Output of a DFT surrogate for known or invented materials:

amorphous Si17Se55Te28 by an ML model of a learned potential -> mass density (ρ) 4.13 g cm⁻³